Estimated by a model fitted to DFT

With ML-estimated r2SCAN+rVV10, we obtain for Pb(111) on N-ended Ti3AlN(001) (antiperovskite structure) (remark: this method has passed no lab check, and failed one on pairs that react) a work of separation (WoS) of 1.41 J m-2.
With ML-estimated r2SCAN+rVV10, we obtain for Nb3Te(100) on a Lu(10-10) substrate a work of interfacial separation of 3.39 J m-2.
Calculations on MoP(0001) on a Zr2Si(101) substrate with ML-estimated r2SCAN+rVV10 yield a work of interfacial separation of 4.1 J m-2.
Calculations on Hf2Te(100) on a BiI3(0001) substrate with ML-estimated r2SCAN+rVV10 (remark: this method failed a lab check: work of separation) yield a work of interfacial separation of 0.74 J m-2.
With ML-estimated r2SCAN+rVV10, we obtain for YScO3(100) on a CaTiO3(100) substrate a work of interfacial separation of 2.99 J m-2.
Calculations on Fm-3m Au(100) on Fd-3m HfMo2(111) with ML-estimated r2SCAN+rVV10 yield a work of interfacial separation of 4.24 J m-2.
Calculations on NbAu2(10-10) on a BeS(111)A substrate with ML-estimated r2SCAN+rVV10 (remark: this method failed a lab check: work of separation) yield a work of interfacial separation of 2.06 J m-2.
Calculations on NiS(11-20) on a CaF2(110) substrate with ML-estimated r2SCAN+rVV10 (remark: this method failed a lab check: work of separation) yield a work of interfacial separation of 0.36 J m-2.
Calculations on LaZn5(10-10) on a Lu(10-10) substrate with ML-estimated r2SCAN+rVV10 yield a work of interfacial separation of 2.99 J m-2.
With ML-estimated r2SCAN+rVV10, we obtain for P213 CoSi(100) on R-3m Sb(0001) a work of interfacial separation of 1.19 J m-2.
With ML-estimated r2SCAN+rVV10, we obtain for I4/mmm TiGa3(001) on Fm-3m Cu(110) a work of interfacial separation of 2.97 J m-2.
With ML-estimated r2SCAN+rVV10, we obtain for CaF2(110) on an Ag2MoO4(110) substrate a work of interfacial separation of 0.65 J m-2.
Calculations on a Tl(0001) coating on PbWO4(101) (scheelite type) with ML-estimated r2SCAN+rVV10 (remark: this method failed a lab check: a work of adhesion's change between two substrates) yield a work of separation (WoS) of 0.45 J m-2.
Calculations on Mo5Si3(100) on a RhSi(100) substrate with ML-estimated r2SCAN+rVV10 yield a work of interfacial separation of 4.06 J m-2.
Calculations on a CoAl(110) coating on CoSi2(111) (fluorite type) with ML-estimated r2SCAN+rVV10 (remark: this method has passed no lab check, and failed one on pairs that react) yield a work of separation (WoS) of 3.65 J m-2.
With ML-estimated r2SCAN+rVV10, we obtain for I4/mmm ZrAl3(001) on Immm V3B4(110) a work of interfacial separation of 3.33 J m-2.
With ML-estimated r2SCAN+rVV10, we obtain for Pm-3m SmRh(111) on P-3m1 MgCl2(0001) (remark: this method failed a lab check: work of separation) a work of interfacial separation of 0.48 J m-2.
Calculations on I4/m Zr5Te4(100) on P63/mmc TiSe(10-10) with ML-estimated r2SCAN+rVV10 yield a work of interfacial separation of 0.36 J m-2.
Calculations on CuSe2(010) on a Re(10-11) substrate with ML-estimated r2SCAN+rVV10 yield a work of interfacial separation of 3.28 J m-2.
Calculations on Pm-3m HoRh(110) on I4/mmm NbGa3(101) with ML-estimated r2SCAN+rVV10 yield a work of interfacial separation of 2.98 J m-2.
Calculations on R-3m TlBiTe2(10-14) on P-3m1 AgScSe2(10-10) with ML-estimated r2SCAN+rVV10 yield a work of interfacial separation of 0.46 J m-2.
Calculations on P6/mmm CoSn(0001) on Pnma CaH2(001) with ML-estimated r2SCAN+rVV10 (remark: this method failed a lab check: work of separation) yield a work of interfacial separation of 1.47 J m-2.
Calculations on I4/mcm Fe2B(001) on I4/mmm HfH2(112) with ML-estimated r2SCAN+rVV10 yield a work of interfacial separation of 3.1 J m-2.
Calculations on Pb(100) on a Zr3Al3C5(0001) substrate with ML-estimated r2SCAN+rVV10 yield a work of interfacial separation of 1.54 J m-2.
Calculations on an Os(0001) coating on SnO2(101) (rutile type) with ML-estimated r2SCAN+rVV10 (remark: this method failed a lab check: a work of adhesion's change between two substrates) yield a work of separation (WoS) of 2.5 J m-2.
With ML-estimated r2SCAN+rVV10, we obtain for P4/mmm CuAu(101) on C2/m Nb6C5(021) a work of interfacial separation of 3.05 J m-2.
With ML-estimated r2SCAN+rVV10, we obtain for Fm-3m Cu(111) on Im-3m W(100) a work of interfacial separation of 4.06 J m-2.
With ML-estimated r2SCAN+rVV10, we obtain for I4/mcm Pt3Ge(112) on Fm-3m Pt(111) a work of interfacial separation of 3.27 J m-2.
Calculations on I4/mcm V5Si3(100) on Pm-3m Ti3AlN(100) with ML-estimated r2SCAN+rVV10 yield a work of interfacial separation of 3.6 J m-2.
Calculations on Pnma Cr3C(011) on Pcca BiGaO3(001) with ML-estimated r2SCAN+rVV10 (remark: this method failed a lab check: work of separation) yield a work of interfacial separation of 2.52 J m-2.
With ML-estimated r2SCAN+rVV10, we obtain for Cu(111) on a ZnGeAs2(110) substrate (remark: this method failed a lab check: work of separation) a work of interfacial separation of 1.77 J m-2.
Calculations on ZrS3(001) on a ferroelectric orthorhombic HfO2(110) substrate with ML-estimated r2SCAN+rVV10 yield a work of interfacial separation of 0.69 J m-2.